monoclinic K2 O12 P4 Zn1 in Cc, no. 9 by ML-DFT (r2SCAN) => effective mass of a hole (m*_h) 10.1 mₑ
ScTaC2 in R-3m by ML-DFT (r2SCAN) => ρ(300 K) 18.4 uOhm cm
BiFeO4 in Cmmm, (010) surface, from the bulk band edges by ML-DFT (r2SCAN) => E_vac − E_VBM 7.54 eV
rhombohedral S4 Sn3 in R-3m, no. 166 by ML-hybrid DFT (HSE06) => predicted energy band gap 0.00 eV